Source of all values: a machine-learned model estimating the named method's output, not calculations or measurements. Some random noise has been added.

Note on a pair made of a Zn atom occupying a Si lattice site and a Sb atom occupying a Zr lattice site in zircon (ZrSiO4): binding energy Eb (neutral pair from neutral constituents, > 0 is attractive) with ML-HSE is 5.6 eV.
For reference, the ML-r²SCAN work of separation (relaxed, with the impurity staying on whichever surface gives the lower energy) for an overlayer of Pb (001) on YF3 (001) with Mn at an areal density of 11.5 nm^-2 at the buried interface (remark: not checked against measurements) is 0.1 J m-2.
Density functional theory with ML-r²SCAN+rVV10 puts the relaxed film-substrate work of separation for the Ag (001)/Ta2B (101) interface with 9.9e14 atoms/cm² of P (remark: this method has passed no lab check, and failed one on pairs that react) at about 1.34 J m-2.
With exchange and correlation described by ML-r²SCAN, the dopant segregation energy (positive if the dopant prefers the semiconductor interior to every interface site) for an interface between Ru and SiGe (110) containing one Bi atom in place of a host Si atom (remark: an idealized interface) is -1.0 eV.
Entry for the Pb (fcc)/Si (001) interface with Zn on the Si sublattice (remark: an idealized interface): ML-r²SCAN dopant segregation energy (best interface site relative to the semiconductor interior, negative if the interface is preferred) = -1.3 eV.
The ML-HSE binding energy Eb (neutral pair from neutral constituents, energy released on pairing) for the C_N-Ti_i complex in B1 N1 (F-43m) is about 4.9 eV.
Result for a pair made of Pt at an interstitial site and Ni at an interstitial site in silicon-I, ML-HSE level, E_bind for neutral defects (positive means attraction): about 0.9 eV.
Turning to one Ti atom in an interstitial position at an interface site in the TiSi/SiGe (110) stack (remark: an idealized interface), the ML-r²SCAN solute segregation energy (energy with the dopant at its preferred interface site less that with it in the semiconductor) amounts to -2.35 eV.
In ML-HSE, the association energy for neutral pair from neutral constituents (positive means attraction) associated with the Li_Si-As_Ge complex in zinc-blende SiGe (alloy in an ordered configuration) is about 2.1 eV.
In the case of the Ag (111)/B-terminated TaB2 (0001) interface with H at 0.56 monolayer coverage (remark: not checked against measurements), the interfacial work of separation (both surfaces relaxed, impurity retained by the one that binds it more strongly) from ML-r²SCAN is about 1.1 J m-2.
For the bulk-to-interface segregation energy for an interface between amorphous ZrO1.71N0.19 and SiGe3 (001) containing a single Se atom replacing Si (remark: an idealized interface; a learned potential made the glass), the ML-r²SCAN value is -2.50 eV.
What does ML-HSE give for the E_b (positive if bound) for neutral pair from neutral constituents of a La_B-Au_i pair in zinc-blende boron arsenide? 1.6 eV.
